At the ML-DFT-r2SCAN level, HfGaIn (Pmmn) shows a ρλ along the worst axis of 29 ×10⁻¹⁶ Ω m².

At the ML-DFT-r2SCAN level, TiNb2Mo2 (Cmcm) shows a ρλ along the worst axis of 11 ×10⁻¹⁶ Ω m².

At the ML-DFT-r2SCAN level, Ti<sub>15</sub>Cd<sub>4</sub>Hg<sub>6</sub>B<sub>2</sub>N<sub>3</sub> (P1) shows a ρλ along the worst axis of 68 ×10⁻¹⁶ Ω m².

At the ML-DFT-r2SCAN level, La4NiP6Pd4Pt5 (Pm) shows a ρλ along the worst axis of 56 ×10⁻¹⁶ Ω m².

At the ML-DFT-r2SCAN level, Bi<sub>4</sub>AuZn<sub>10</sub> (R-3m) shows a ρλ along the worst axis of 31 ×10⁻¹⁶ Ω m².

At the ML-DFT-r2SCAN level, tetragonal Ga4Cu3HoY2 (P-4m2) shows a ρλ along the worst axis of 29 ×10⁻¹⁶ Ω m².

At the ML-DFT-r2SCAN level, ScAl<sub>8</sub>Rh<sub>6</sub> (Cm) shows a ρλ along the worst axis of 32 ×10⁻¹⁶ Ω m².

According to ML-DFT-r2SCAN, Y<sub>3</sub>Mg<sub>2</sub>Si<sub>3</sub> (Cmcm) has a ρλ along the worst axis of 40 ×10⁻¹⁶ Ω m².

According to ML-DFT-r2SCAN, Y<sub>4</sub>Li<sub>3</sub>Mn<sub>2</sub> (P2/m) has a ρλ along the worst axis of 54 ×10⁻¹⁶ Ω m².

At the ML-r²SCAN+rVV10 level, Ca<sub>2</sub>IrIn (Cm) shows a ρλ along the worst axis of 31 ×10⁻¹⁶ Ω m².

According to ML-DFT-r2SCAN, Sc3Mn3Pt9Au (Cmc21) has a ρλ along the worst axis of 40 ×10⁻¹⁶ Ω m².

At the ML-r²SCAN+rVV10 level, RaAgMgSb2 (I-4m2) shows a ρλ along the worst axis of 36 ×10⁻¹⁶ Ω m².